Approximate values: calculated results with some random noise added.

The approximate HSE06 (VASP, unrelaxed, k points: 2) segregation energy from the bulk for substitutional Al at the Ge site with 8 Ti and 1 Si neighbours (site 13) in the amorphous layer of the a-Ti0.50(Si,Ge)0.50/Si0.5Ge0.5 contact (sample 3) is -0.3 eV.
Note on B for Si in plane 3 (site 1, with 2 Ge and 2 Si as neighbours) at a contact of amorphous Ti0.62(Si,Ge)0.38 on Si0.5Ge0.5, sample 1: segregation energy from the bulk with approximate r2SCAN (Ansatz, on VASP's structure) is -0.15 eV.
What does approximate HSE06 (VASP, unrelaxed) give for the segregation energy from the bulk of the B-doped a-Ti0.50(Si,Ge)0.50/Si0.5Ge0.5 contact (sample 1, dopant on Ge site 3 in plane 3, with 2 Ge and 2 Si neighbors)? -0.7 eV.
In this work, the segregation energy from the bulk for In for Si in plane 4 (site 1, with 4 Si as neighbours) at a contact of amorphous Ti0.50Si0.50 on Si, sample 11 at the approximate r2SCAN (VASP, relaxed) level is -0.75 eV.
With approximate HSE06+SOC, the segregation energy from the bulk for Ga-doped a-Ti0.50(Si,Ge)0.50/Si0.5Ge0.5 contact sample 11 (dopant on Si site 1, plane 1, coordination: 2 Ge + 2 Si) is -0.6 eV.
